Estimates for ideal, clean interfaces

* P-62m TaN(11-20) on P212121 BaGeO3(001): ML-estimated r²SCAN+rVV10 (remark: this method failed a lab check: work of separation) ideal work of separation 0.92 J/m²
* Fm-3m PbSe(110) on Pm-3m TlCl(110): ML-estimated r²SCAN+rVV10 ideal work of separation 0.43 J/m²
* V(110) bonded to W-terminated W₂B(001): ML-estimated r²SCAN+rVV10 (remark: this method has passed no lab check, and failed one on pairs that react) ideal work of separation 6.12 J/m²
* Hf₃AlN(001)/Ho₂O₂Se(0001) stack: ML-estimated r²SCAN+rVV10 (remark: this method failed a lab check: work of separation) ideal work of separation 2.11 J/m²
* Fm-3m Pd(100) on P-3m1 Ta2C(0001): ML-estimated r²SCAN+rVV10 ideal work of separation 5.89 J/m²
* Ta₂Ni(101)/Ti₂AlN(0001) stack: ML-estimated r²SCAN+rVV10 ideal work of separation 4.66 J/m²
* VRh₃(110)/ScAl₃(100) stack: ML-estimated r²SCAN+rVV10 ideal work of separation 4.8 J/m²
* hexagonal C(0001)/NaMgAs(101) stack: ML-estimated r²SCAN+rVV10 (remark: this method failed a lab check: work of separation) ideal work of separation 0.32 J/m²